Estimates, from a fitted model

For each compound: ML-estimated elastic constant C44 [GPa]; ML-estimated modulus of compression [GPa]; ML-estimated room-temperature thermal conductivity [W/(m K)]
intermetallic Mn₀.₃₈Pt₃.₆₂ | 97, 258, 39.3
iridium chromium oxide (Ir₀.₉₁Cr₀.₀₉O₂) | 98, 295, 62
tellurium disulfide | 19.9, 16.3, 1.79
Rb₂SeBr₆ | 9.4, 16.1, 0.56
Al₀.₈Ge₀.₂₅Si₆.₀₇W₀.₈₈ | 100, 138, 10.3
intermetallic HfAl₁.₃₂Zn₁.₆₈ | 83, 109, 43.1
SC | 1.29, 4.15, 7.1
lead magnesium fluoride (Pb₀.₉₄Mg₀.₀₆F₂) | 20.1, 58, 0.91